{"formula": "Lu2MoO6", "sg": "C2/c", "case": "O_i center", "xc": "ML-HSE", "remark": "further charges may be stable", "acceptor level (0/-1) above Ev [eV]": 2.06}
{"formula": "MgSe2", "sg": "Pa-3", "case": "Br_Se center", "xc": "ML-r2SCAN with HSE06 band edges", "remark": "further charges may be stable", "acceptor level (0/-1) above Ev [eV]": 1.40}
{"formula": "palladium tetrafluoride", "sg": "Fdd2", "case": "Se_F center", "xc": "ML-HSE", "remark": "further charges may be stable", "acceptor level (0/-1) above Ev [eV]": 2.83}
{"formula": "MgP2", "sg": "P43212", "case": "Ba on P's site", "xc": "ML-r2SCAN with HSE06 band edges", "remark": "further charges may be stable", "acceptor level (0/-1) above Ev [eV]": 1.50}